Estimated by a model fitted to DFT

surrogate HSE06 predicts that a complex of F at a site normally held by O and Fe substituting for Hf at nearest-neighbour separation in ferroelectric orthorhombic HfO2 (remark: shallow levels aren't counted) has a transition level above valence band (+2/+1) of 0.65 eV.